Approximate values from a learned model for possibly hypothetical materials.

the interface between scandium diboride and silicon(001) was studied in ML-r²SCAN with HSE06 band edges (remark: this method failed a lab check), where its electron injection barrier equals 0.29 eV. Within ML-r²SCAN with HSE06 band edges, the interface between TiFe$_2$ and gallium nitride (000-1) (remark: this method failed a lab check) is found to have an electron injection barrier of 0.61 eV. TaNi2Ga on Ga2AsSb(110) was studied in ML-r²SCAN with HSE06 band edges (remark: this method failed a lab check), where its electron injection barrier equals 0.03 eV. the interface between MgGa$_2$ and diamond(001) was studied in ML-r²SCAN with HSE06 band edges (remark: this method failed a lab check), where its electron injection barrier equals 4.55 eV. Within ML-r²SCAN with HSE06 band edges, the interface between HfIr$_3$ and CdZnTe$_2$(110) (remark: this method failed a lab check) is found to have an electron injection barrier of 0.52 eV. Within ML-r²SCAN with HSE06 band edges, MoP on SiGe(001) (remark: this method failed a lab check) is found to have an electron injection barrier of 0.68 eV. Within ML-r²SCAN with HSE06 band edges, the interface between Sc$_3$FeC$_4$ and zinc telluride (110) (remark: this method failed a lab check) is found to have an electron injection barrier of 0.75 eV. the interface between TaV$_2$ and AlGaAs$_2$(001) was studied in ML-r²SCAN with HSE06 band edges (remark: this method failed a lab check), where its electron injection barrier equals 0.95 eV.